Estimated by a model fitted to DFT

ML-r2SCAN run on SiC in P63mc, Ti hopping via vacancies, 4H, on C's site, paired with a vacancy of C, charge -1 finished: long-range migration barrier = 4.22 eV
ML-predicted r2SCAN run on zinc-blende ZnSe, Se-site S with an adjacent Se vacancy carrying total charge -2 finished: hopping barrier for long-range diffusion = 2.51 eV
estimated r2SCAN run on Al2O3, interstitially diffusing P carrying total charge +1, θ-phase finished: activation energy for migration = 0.57 eV
ML-estimated HSE06 run on ZrO2 in P21/c, migration of interstitial Si, monoclinic, charge 0 finished: migration barrier = 2.23 eV
surrogate HSE06 run on Si2N2O, vacancy-assisted Cl on N sites (with V_N) in the +3 charge state, orthorhombic finished: migration barrier = 4.64 eV
ML-estimated r2SCAN run on Ge in Fd-3m, interstitial Ta diffusion, diamond-cubic, charge +2 finished: activation energy for migration = 1.57 eV
ML-predicted r2SCAN run on Y2O3, P(i) carrying total charge +3, bixbyite finished: migration barrier = 1.84 eV
estimated HSE06 run on BN in P63/mmc, migration of interstitial bismuth, hexagonal, charge +1 finished: energy barrier for diffusion (excluding formation) = 0.3 eV
ML-predicted r2SCAN run on monoclinic HfO2, Al_int [+1] finished: migration barrier = 2.67 eV
ML-r2SCAN run on SnO2 in P42/mnm, Y migration by the vacancy mechanism, rutile, on Sn's site, paired with a vacancy of Sn, charge -5 finished: activation energy for migration = 2.78 eV
estimated HSE06 run on ZnTe, +2 state of Cr_i, zinc-blende finished: migration barrier = 0.7 eV
surrogate r2SCAN run on TiO2 in P42/mnm, interstitial Fe diffusion, rutile, charge +2 finished: hopping barrier for long-range diffusion = 1.24 eV